1. calcium aluminum titanium oxide (Ca$_{3}$Al$_{2}$TiO$_{8}$) (space group P2$_{1}$, #4): ML-r²SCAN largest shear piezoelectric modulus d 9.6 pC/N
2. Ag2MnGeS4 (space group Pmn21): ML-r2SCAN and PBEsol+U largest shear piezoelectric modulus d 14.0 pC/N
3. CaSrZnP2 (space group Cmc21): ML-r2SCAN+rVV10 and r2SCAN largest shear piezoelectric modulus d 46 pC/N
4. AgGeTeP (space group Cc, #9): ML-r2SCAN+rVV10 and r2SCAN largest shear piezoelectric modulus d 7.1 pC/N
5. strontium scandium iron oxide (SrSc$_{2}$Fe$_{2}$O$_{7}$) (space group I4mm, #107): ML-r2SCAN+U and HSE06 largest shear piezoelectric modulus d 12.0 pC/N
6. cesium cobalt nickel oxide (CsCoNi$_{2}$O$_{6}$) (space group P2$_{1}$, #4): ML-r2SCAN+U and HSE06 largest shear piezoelectric modulus d 3.14 pC/N
7. beryllium zinc cadmium telluride (BeZnCd$_{6}$Te$_{8}$) (space group I$\bar{4}$2m, #121): ML-r²SCAN largest shear piezoelectric modulus d 2.75 pC/N
8. FeRuSbO6 (space group P42nm): ML-r2SCAN+U and HSE06 largest shear piezoelectric modulus d 1.23 pC/N
9. Cd3SeS2 (space group Fdd2): ML-r2SCAN+rVV10 and r2SCAN largest shear piezoelectric modulus d 12.6 pC/N
10. GaGeSbO$_{6}$ (space group P4$_{2}$nm, #102): ML-r2SCAN+U and HSE06 largest shear piezoelectric modulus d 0.48 pC/N
11. strontium calcium manganese oxide (Sr$_{6}$CaMn$_{4}$O$_{13}$) (space group P2$_{1}$, #4): ML-r2SCAN+U and HSE06 largest shear piezoelectric modulus d 4.4 pC/N
12. CdIn$_{2}$GeN$_{4}$ (space group I$\bar{4}$2m, #121): ML-r²SCAN largest shear piezoelectric modulus d 7.2 pC/N
13. LaY$_{3}$P$_{4}$O$_{16}$ (space group C222, #21): ML-r²SCAN largest shear piezoelectric modulus d 0.78 pC/N
14. strontium magnesium zirconium sulfide (Sr$_{2}$MgZrS$_{5}$) (space group Cmc2$_{1}$, #36): ML-r²SCAN largest shear piezoelectric modulus d 15.6 pC/N
15. MgCd$_{6}$HgTe$_{4}$S$_{4}$ (space group I$\bar{4}$2m, #121): ML-r²SCAN largest shear piezoelectric modulus d 11.2 pC/N
16. thallium manganese tin sulfide (Tl$_{2}$MnSnS$_{4}$) (space group I$\bar{4}$2m, #121): ML-r2SCAN+rVV10 and PBEsol+U largest shear piezoelectric modulus d 19.9 pC/N
17. Ca$_{4}$GdO(BO$_{3}$)$_{3}$ (space group Cm, #8): ML-r2SCAN and HSE06 largest shear piezoelectric modulus d 14.6 pC/N
18. calcium zirconium oxide (Ca$_{2}$Zr$_{11}$O$_{24}$) (space group P1, #1): ML-r²SCAN largest shear piezoelectric modulus d 9.6 pC/N
19. CaThSiHfO$_{6}$ (space group P1, #1): ML-r2SCAN+U and HSE06 largest shear piezoelectric modulus d 14.3 pC/N
20. lithium lanthanum tantalum oxide (LiLaTa$_{2}$O$_{7}$) (space group P2$_{1}$, #4): ML-r²SCAN largest shear piezoelectric modulus d 21.5 pC/N
21. magnesium strontium zinc oxide (MgSrZn$_{2}$O$_{4}$) (space group I$\bar{4}$2m, #121): ML-r²SCAN largest shear piezoelectric modulus d 26.1 pC/N
22. lithium silver phosphide (Li$_{2}$AgP) (space group F$\bar{4}$3m, #216): ML-r²SCAN largest shear piezoelectric modulus d 1.83 pC/N
23. BaYCo$_{2}$Ag$_{2}$F$_{12}$ (space group P312, #149): ML-r2SCAN+U and HSE06 largest shear piezoelectric modulus d 6.8 pC/N
24. Ca$_{3}$B$_{2}$N$_{4}$ (space group P2$_{1}$2$_{1}$2$_{1}$, #19): ML-r²SCAN largest shear piezoelectric modulus d 9.6 pC/N
25. zinc molybdenum oxide (ZnMo$_{2}$O$_{7}$) (space group P2$_{1}$, #4): ML-r²SCAN largest shear piezoelectric modulus d 26.0 pC/N
26. La3AgSnSe7 (space group P63): ML-r2SCAN+rVV10 and r2SCAN largest shear piezoelectric modulus d 23.7 pC/N
27. CaSn$_{10}$Te$_{10}$Se (space group Pc, #7): ML-r2SCAN+rVV10 and r2SCAN largest shear piezoelectric modulus d 85 pC/N
28. strontium yttrium oxide (Sr$_{3}$Y$_{4}$O$_{9}$) (space group R32, #155): ML-r²SCAN largest shear piezoelectric modulus d 4.0 pC/N
29. niobium rhodium aluminum antimonide (Nb$_{2}$Rh$_{2}$AlSb) (space group I$\bar{4}$2d, #122): ML-r²SCAN largest shear piezoelectric modulus d 6.0 pC/N
30. LiScSn intermetallic (space group F$\bar{4}$3m, #216): ML-r²SCAN largest shear piezoelectric modulus d 3.03 pC/N
31. Y5W2O12 (space group Pmn21): ML-r2SCAN+U and HSE06 largest shear piezoelectric modulus d 2.34 pC/N
32. Li2HgSiSe3S (space group Cm): ML-r²SCAN largest shear piezoelectric modulus d 19.5 pC/N